Estimates, from a fitted model

Columns: ML-estimated heat of formation [eV/atom]; ML-estimated melting temperature [K]; ML-estimated bulk modulus [GPa]; ML-estimated linear thermal expansivity [×10⁻⁶ K⁻¹]; ML-estimated thermal conductivity [W/(cm K)]
GeSb (germanium antimonide), -0.02 716 41 17.1 0.175
Ca3Ge2O7, -2.8 1744 80 9.3 0.0306
Nd2Mn17, -0.05 1484 90 16.6 0.0378
MgH4(BrO)2, -1.4 561 21 28.7 0.0160
TiBr (titanium monobromide), -1.1 1298 34 22.5 0.0335
RbZn$_{2}$As$_{3}$, -0.37 1035 40 20.7 0.0126
POCl, -1.3 339 10 29.0 0.0323
Cu$_{6}$S$_{9}$P$_{4}$, -0.28 900 54 11.4 0.0193
MgMoS$_{4}$, -0.8 1099 35 13.6 0.0289
Li$_{2}$N$_{2}$, -0.33 856 47 29.0 0.265
TeGa$_{2}$Cu, -0.27 795 53 11.8 0.059
HgSe0.01S0.99O4, -1.2 829 69 13.7 0.0220
Cs3AlH6, -0.33 743 14 25.4 0.0140
K2Tl9Pt4Br15Cl6, -0.9 667 17 35.9 0.00361
BrNO, 0.08 263 9 33.9 0.0228
La$_{2}$As [I4/mmm, #139], -1.1 1975 62 12.4 0.052
NaCeTl2P2Cl12, -1.4 577 15 25.8 0.0059
Zn$_{3}$P$_{2}$SO$_{11}$, -2.1 1185 74 8.3 0.0222
Ga$_{2}$CuO$_{4}$, -1.9 1599 180 7.9 0.062
AgSb$_{2}$, 0.01 716 60 16.4 0.166
BaCoSb$_{6}$As$_{2}$, -0.33 1002 52 14.3 0.0147
Ti$_{3}$Au$_{4}$, -0.42 1644 160 12.2 0.138
P$_{2}$CrO$_{6}$, -2.4 1412 53 8.9 0.057
Rh$_{2}$CdSn, -0.46 1624 160 12.5 0.61
Ca2HfCo2O7, -2.6 2018 160 9.9 0.0284
Ni$_{2}$Sn, -0.23 1326 160 14.5 0.297
Li$_{6}$SbClO$_{5}$, -2.1 1406 67 20.8 0.0285
V$_{2}$GaC, -0.49 1983 190 9.3 0.312
CaP$_{2}$TaIn$_{2}$Os, -0.62 1485 100 9.7 0.0385
ErBrO, -3.3 1697 45 16.7 0.0373
Zr$_{7}$Sn, -0.30 1857 100 8.7 0.091
AlO$_{3}$, -2.1 1242 120 11.0 0.124